Surrogate-model predictions

ML-r2SCAN+rVV10 gives Pm-3m LaB6(111) on P-3m1 HfSe2(0001) (remark: this method failed a lab check: work of separation) an ideal work of separation (W$_{sep}$) of 0.45 J m⁻².
ML-r2SCAN+rVV10 gives trigonal PtSe$_{2}$ (0001) on top of tetragonal FePt (001) an ideal work of separation (W$_{sep}$) of 2.06 J m⁻².
ML-r2SCAN+rVV10 predicts that Pm-3m HfIr3(100) on P63/mmc Co(0001) has an ideal work of separation (W$_{sep}$) of 4.76 J m⁻².
ML-r2SCAN+rVV10 gives CaCu5-type YCo$_{5}$ (0001) on top of rhombohedral ZnTiO$_{3}$ (0001) (remark: this method failed a lab check: work of separation) an ideal work of separation (W$_{sep}$) of 2.08 J m⁻².
ML-r2SCAN+rVV10 predicts that C2/m CuAl(001) on P6/mmm TiB2(10-12) has an ideal work of separation (W$_{sep}$) of 3.5 J m⁻².
ML-r2SCAN+rVV10 predicts that C49 ZrSi$_{2}$ (010) on top of orthorhombic ZrSi (001) has an ideal work of separation (W$_{sep}$) of 3 J m⁻².
ML-r2SCAN+rVV10 gives tetragonal FePt (001) on top of half-Heusler ZrCoBi (100) (remark: this method failed a lab check: work of separation) an ideal work of separation (W$_{sep}$) of 3.2 J m⁻².
ML-r2SCAN+rVV10 predicts that a Ce (001) coating on N-terminated Ti$_{3}$AlN (001) (remark: this method has passed no lab check, and failed one on pairs that react) has a separation work of 2.32 J m⁻².
ML-r2SCAN+rVV10 predicts that P-6m2 MoP(10-10) on I4/mcm Zr2Ni(110) has an ideal work of separation (W$_{sep}$) of 4.02 J m⁻².
ML-r2SCAN+rVV10 predicts that Pm-3m NbIr3(100) on P63/mmc V2AlC(0001) has an ideal work of separation (W$_{sep}$) of 6.22 J m⁻².
ML-r2SCAN+rVV10 predicts that orthorhombic AlTaO$_{4}$ (010) on top of hexagonal PrBr$_{3}$ (11-20) has an ideal work of separation (W$_{sep}$) of 0.25 J m⁻².
ML-r2SCAN+rVV10 gives hexagonal LaGa$_{2}$ (0001) on top of scheelite-type CaZnF$_{4}$ (001) (remark: this method failed a lab check: work of separation) an ideal work of separation (W$_{sep}$) of 2.17 J m⁻².
ML-r2SCAN+rVV10 predicts that Im-3 IrAs3(110) on F-43m AlSb(110) has an ideal work of separation (W$_{sep}$) of 1.73 J m⁻².
ML-r2SCAN+rVV10 gives anti-ThCr2Si2-type La$_{2}$BiO$_{2}$ (103) on top of bcc Ta (110) an ideal work of separation (W$_{sep}$) of 2.22 J m⁻².
ML-r2SCAN+rVV10 predicts that rhombohedral RbLuSe$_{2}$ (0001) on top of orthorhombic Ba$_{2}$ZnBi$_{2}$ (110) has an ideal work of separation (W$_{sep}$) of 0.6 J m⁻².
ML-r2SCAN+rVV10 predicts that tetragonal TiAl$_{3}$ (101) on top of orthorhombic BaGeO$_{3}$ (001) (remark: this method failed a lab check: work of separation) has an ideal work of separation (W$_{sep}$) of 1.37 J m⁻².